Estimates, from a fitted model

# ML-estimated energy gap [eV]; ML-estimated bulk modulus [GPa]
Be₂Sn₂AsP₃: 1.46, 75
CeK₀.₉Ag₀.₁Se₄: 1.45, 29.2
SrPt₃S₄: 0.97, 105
CsLaO₂: 4.48, 67
In₀.₆₄Al₀.₃₆As: 1.23, 66
LiInI3.6Br0.4O12: 4.23, 30.7
Zn0.3Cd0.7Te: 1.70, 43.6
Zn₀.₉₅Hg₀.₀₅S: 3.22, 76
Sr₀.₉₅₃₅Cd₀.₀₄₆₅Te: 3.46, 37.0
LiMn₀.₈₆Cr₁.₁₄O₄: 1.38, 116
RbYTeS: 2.94, 37.5
Cu₁.₅Ag₀.₅ZnSnSe₄: 0.98, 58
Li₀.₁Ag₀.₉SbO₃: 2.61, 138
K₁.₂Na₀.₈PdBr₄: 1.67, 13.7
BaSr₃Sb₂O: 1.19, 41.4
Li₂SrCa(PO₄)₂: 7.85, 75
Cu₀.₅Ge₀.₉₇Si₀.₀₃Pb₁.₇₅S₄: 1.57, 39.1
BaYLiTe₃: 1.97, 33.5
Sb₂Hf₂O₇: 3.46, 99
PdBr₄: 1.15, 14.6
SrPd₃N₀.₀₃O₃.₉₇: 0.20, 182
Li2Cd3(SO3)4: 4.97, 40.1
NaNd(W₂O₅)₂: 1.09, 151
FeHoAgSe3: 1.02, 55